amorphous Zn45B43Zr12 oxide | ML-r²SCAN+rVV10 (remark: a learned potential made the glass) | Young modulus: 82 GPa